Surrogate-model predictions

ML-estimated r2SCAN+rVV10 gives CoGe(110) grown on Os(0001) a work of separation of 4.6 J/m². ML-estimated r2SCAN+rVV10 gives rhombohedral LaAlO$_{3}$(10-14) grown on YVO$_{4}$(110) a work of separation of 2.02 J/m². ML-estimated r2SCAN+rVV10 predicts that Cu$_{6}$Sn$_{5}$(001) grown on NbPd$_{3}$(101) has a work of separation of 3.29 J/m². ML-estimated r2SCAN+rVV10 predicts that Ag(111) bonded to α-silicon nitride-type Si$_{3}$N$_{4}$(10−10) (remark: this method failed its lab check) has a work of separation of 1.33 J/m². ML-estimated r2SCAN+rVV10 gives RuO$_{2}$(110) grown on Cu(110) a work of separation of 1.97 J/m². ML-estimated r2SCAN+rVV10 predicts that Zr(10-10) grown on NiSi$_{2}$(111) has a work of separation of 3.66 J/m². ML-estimated r2SCAN+rVV10 predicts that P-31m Ta2N(10-10) on Pnma Ni3B(001) has a work of separation of 4.51 J/m². ML-estimated r2SCAN+rVV10 predicts that Ta$_{2}$N(11-2-1) grown on Nb$_{3}$Te$_{4}$(10-10) has a work of separation of 1.83 J/m². ML-estimated r2SCAN+rVV10 gives BaMg$_{2}$Bi$_{2}$(10-11) grown on perovskite CaSnO$_{3}$(001) a work of separation of 1.09 J/m². ML-estimated r2SCAN+rVV10 gives bcc W(100) grown on TiSi(001) a work of separation of 4.92 J/m². ML-estimated r2SCAN+rVV10 predicts that KLuS$_{2}$(10-11) grown on MgF$_{2}$(100) has a work of separation of 0.39 J/m². ML-estimated r2SCAN+rVV10 predicts that Rh(111) grown on PtF$_{4}$(010) (remark: this method failed a lab check: work of separation) has a work of separation of 2.52 J/m².